Estimates for ideal, clean interfaces

compound, theory, remark, work of separation [J/m²]
cubic KBr(110)/tetragonal CaHCl(001) stack, surrogate r2SCAN+rVV10, -, 0.22
Pm-3m YB6(110) on Fm-3m Au(110), surrogate r2SCAN+rVV10, -, 2.77
Fm-3m YP(100) on R-3m RbSmSe2(10-14), surrogate r2SCAN+rVV10, this method failed a lab check: work of separation, 0.63
monoclinic Ni3Sn4(20-1)/tetragonal MoSi2(101) stack, surrogate r2SCAN+rVV10, -, 2.49